{"formula": "amorphous Ge–Si–As–Se (9 at.% Ge, 6 at.% Si, 12 at.% As and 73 at.% Se)", "xc": "an ML model of a learned potential", "mass density ρ_m [g/cm3]": 3.88}
{"formula": "amorphous SiMgAlOx (Si:Mg:Al = 71:17:12)", "xc": "an ML model of a learned potential", "mass density ρ_m [g/cm3]": 2.34}